Q: What does ML-DFT (r2SCAN) give for Ga2CO (Pna21)?
A: The maximum polar-mode LO frequency ω_LO is 868 cm⁻¹.

Q: What does ML-r2SCAN+rVV10 and r2SCAN give for C6H10N4O8S2Ba (P-1)?
A: The maximum polar-mode LO frequency ω_LO is 3653 cm⁻¹.

Task: estimate the ML-DFT (r2SCAN) result for Ba3Al2MoO9 (P21).
Answer: maximum polar-mode LO frequency ω_LO 926 cm⁻¹

Q: What does ML-r2SCAN+rVV10 and r2SCAN give for AgYSe2 (P-421m)?
A: The maximum polar-mode LO frequency ω_LO is 228 cm⁻¹.

Q: What does ML-DFT (r2SCAN) give for In2Ca3N4 (P21/c)?
A: The maximum polar-mode LO frequency ω_LO is 622 cm⁻¹.

Task: estimate the ML-DFT (r2SCAN) result for Mg3Al2N4 (Pnna).
Answer: maximum polar-mode LO frequency ω_LO 859 cm⁻¹

Q: What does ML-DFT (r2SCAN) give for MgPaUO6 (P-31c)?
A: The maximum polar-mode LO frequency ω_LO is 709 cm⁻¹.

Q: What does ML-r2SCAN and r2SCAN+rVV10 give for InSbTe3 (Pnma)?
A: The maximum polar-mode LO frequency ω_LO is 185 cm⁻¹.

Q: What does ML-DFT (r2SCAN) give for BiZn2TlO6 (R3)?
A: The maximum polar-mode LO frequency ω_LO is 598 cm⁻¹.

Task: estimate the ML-DFT (r2SCAN) result for Au2Si4O11 (C2/c).
Answer: maximum polar-mode LO frequency ω_LO 1224 cm⁻¹

Q: What does ML-r2SCAN+rVV10 and r2SCAN give for SnAl4Sb2Se (I-42m)?
A: The maximum polar-mode LO frequency ω_LO is 358 cm⁻¹.

Task: estimate the ML-r2SCAN and r2SCAN+rVV10 result for PbBaF4 (P212121).
Answer: maximum polar-mode LO frequency ω_LO 400 cm⁻¹

Q: What does ML-r2SCAN and r2SCAN+rVV10 give for GePO3F (P-1)?
A: The maximum polar-mode LO frequency ω_LO is 1246 cm⁻¹.

Task: estimate the ML-r2SCAN+rVV10 and r2SCAN result for BaAu2SiSe4 (I222).
Answer: maximum polar-mode LO frequency ω_LO 413 cm⁻¹

Task: estimate the ML-DFT (r2SCAN) result for BiAlPt2Zr2 (Cc).
Answer: maximum polar-mode LO frequency ω_LO 299 cm⁻¹

Q: What does ML-DFT (r2SCAN) give for Al2Ra3N4 (Pnna)?
A: The maximum polar-mode LO frequency ω_LO is 706 cm⁻¹.